S2 Se4 Sn3 (P42nm, No. 102) by ML-r²SCAN → density 4.80 g/cm³
Mg2ZrGa8Co6Ru (Imm2) by ML-r²SCAN → density 7.62 g/cm³
Co2 Cr6 Mg3 Ni42 Si3 (Cm, No. 8) by ML-r²SCAN → density 8.28 g/cm³
Ga9 La2 Mg3 (C222, No. 21) by ML-r²SCAN → density 5.68 g/cm³